Surrogate-model predictions

Compound, Method, Remark, Work of separation [J/m²]
YbIn(111) (Pm-3m) on Zr2Ni(110) (I4/mcm), ML-r2SCAN+rVV10, -, 3.31
LaPt2(100) (Fd-3m) on LaMg(110) (Pm-3m), ML-r2SCAN+rVV10, -, 2.42
P42/mnm CoGa3(001) on Pm-3m Sc3InN(100), ML-r2SCAN+rVV10, -, 2.96
Al(111) (Fm-3m) on ZrCoBi(110) (F-43m), ML-r2SCAN+rVV10, this method failed a lab check: work of separation, 2.08
V(110) (Im-3m) on CdGeAs2(101) (I-42d), ML-r2SCAN+rVV10, this method failed a lab check: work of separation, 2.78
Ni2In3(0001) (P-3m1) on Sb(0001) (R-3m), ML-r2SCAN+rVV10, -, 1.15
Pd4Se(100) (P-421c) on Ag2O3(010) (Fdd2), ML-r2SCAN+rVV10, this method failed a lab check: work of separation, 3.22
CuSe2(101) (Pnnm) on HgCdTe2(112) (P-4m2) [zincblende (110)], ML-r2SCAN+rVV10, this method failed a lab check: work of separation, 0.3
P4/nmm NdSF(001) on Fm-3m HgF2(111), ML-r2SCAN+rVV10, -, 1.4
Zr(10-11) (P63/mmc) on KBrO3(11-20) (R3m), ML-r2SCAN+rVV10, this method failed a lab check: work of separation, 8.57
P63/mmc Er(0001) on Pm-3m MgAu(110), ML-r2SCAN+rVV10, -, 2.42
Fm-3m Pt(100) on C2/m Y2Si2O7(110), ML-r2SCAN+rVV10, this method failed a lab check: work of separation, 1.21
MnIr(110) (P4/mmm) on BaPd(111) (Cmcm), ML-r2SCAN+rVV10, -, 2.41
Pm-3m Cu3Au(110) on Immm Sr2PdO3(101), ML-r2SCAN+rVV10, this method failed a lab check: work of separation, 1.56
CoSi2(111) (Fm-3m) on CaCd2As2(0001) (P-3m1), ML-r2SCAN+rVV10, this method failed a lab check: work of separation, 1.39
BaNbO3(100) (Pm-3m) on HfIr3(110) (Pm-3m), ML-r2SCAN+rVV10, -, 3.24